# Predictions of a model fitted to DFT for materials that may not exist

## C8H7Br2NO in P21/c
ML-r2SCAN+rVV10 results
E_f: -0.11 eV atom⁻¹